Machine-learning estimates, not calculations

## Pm-3m YZn(111) on Pmmn Cu3Al(100)
estimated r²SCAN+rVV10 results
separation work: 2.7 J m⁻²

## rhombohedral Sr3P2O8(01-12)/orthorhombic SrZnO2(001)
estimated r²SCAN+rVV10 results
separation work: 0.82 J m⁻²